Surrogate-model predictions

formula; functional; remark; ideal work of separation [J/m²]
Cu3Sn(021) on PrMg(100); surrogate r2SCAN+rVV10; -; 2.4
boron arsenide (110) on MgSe2(110); surrogate r2SCAN+rVV10; -; 0.8
P6/mmm ScB2(0001) on R-3m RbErS2(0001); surrogate r2SCAN+rVV10; this method failed a lab check: work of separation; 0.6
gallium(010)–dinickel boride (101) (CuAl2 structure) interface; surrogate r2SCAN+rVV10; this method has passed no lab check, and failed one on pairs that react; 3.3
NbAu2(11-20) on copper zinc germanium sulfide (001); surrogate r2SCAN+rVV10; this method failed a lab check: work of separation; 1.3
niobium arsenide (001) on LuRh2(100); surrogate r2SCAN+rVV10; -; 4
cobalt(0001)–calcium titanate (100) (orthorhombic perovskite structure) interface; surrogate r2SCAN+rVV10; this method failed a lab check: a work of adhesion's change between two substrates; 1.3
bismuth indate (010) on chromium sulfide bromide (001); surrogate r2SCAN+rVV10; -; 0.3
tungsten mononitride (0001) on Cs2P3(001); surrogate r2SCAN+rVV10; this method failed a lab check: work of separation; 1
titanium dioxide (101) [I4_1/amd] on barium molybdate (101); surrogate r2SCAN+rVV10; -; 0.9
α-W(110) on gold(110); surrogate r2SCAN+rVV10; -; 3.4
trinickel boride (010) on tungsten mononitride (10-10); surrogate r2SCAN+rVV10; -; 2.9
cerium(111)–hafnium oxide (001) (baddeleyite structure) interface; surrogate r2SCAN+rVV10; this method failed a lab check: a work of adhesion's change between two substrates; 2.1
P63/mmc Ta2GaC(0001) on P4/nmm InBi(102); surrogate r2SCAN+rVV10; -; 2.3
Pt2B(10-10) on InGaP2(100) [zincblende (110)]; surrogate r2SCAN+rVV10; this method failed a lab check: work of separation; 1.9
iron platinum (001) on FeCo(110); surrogate r2SCAN+rVV10; -; 5.2
PrMg2(110) on TmTl(110); surrogate r2SCAN+rVV10; -; 2
osmium diphosphide (010) on hexagonal boron nitride (0001); surrogate r2SCAN+rVV10; -; 0.3
tin diselenide (0001) on antimony telluride (0001); surrogate r2SCAN+rVV10; -; 0.3
trimolybdenum silicide (100) on dicobalt boride (110); surrogate r2SCAN+rVV10; -; 5.1
scandium diboride (10-11) on YGe3(010); surrogate r2SCAN+rVV10; -; 2.4
I41md NbAs(001) on P4/nmm LaCuOS(001); surrogate r2SCAN+rVV10; this method failed a lab check: work of separation; 2.5
strontium(111)–molybdenum dioxide (−101) (tugarinovite structure) interface; surrogate r2SCAN+rVV10; this method has passed no lab check, and failed one on pairs that react; 2.4
dirhodium phosphide (100) on Pt2Si3(10-10); surrogate r2SCAN+rVV10; -; 4.7
R-3c AlF3(10-11) on R-3c RhF3(0001); surrogate r2SCAN+rVV10; -; 1.1
scandium monosilicide (001) on iridium oxide (110); surrogate r2SCAN+rVV10; -; 3.8
barium zirconate (100) on Ba3P4(110); surrogate r2SCAN+rVV10; -; 1
Cr5B3(001) on hexagonal molybdenum disulfide (0001); surrogate r2SCAN+rVV10; this method failed a lab check: work of separation; 2.4
tungsten disilicide (001) on diiron boride (211); surrogate r2SCAN+rVV10; -; 4
I41/amd CaCrO4(110) on R-3c Fe2O3(10-11); surrogate r2SCAN+rVV10; -; 0.8
PdCu3(100) on barium molybdate (001); surrogate r2SCAN+rVV10; this method failed a lab check: work of separation; 0.8
Pnma Ba3GeO(010) on Fm-3m BaO(100); surrogate r2SCAN+rVV10; -; 0.7